# ML estimates for materials that may not exist

ML-evGW0 gives SiSnC2 in Pna21 an estimated band gap of 3.0 eV.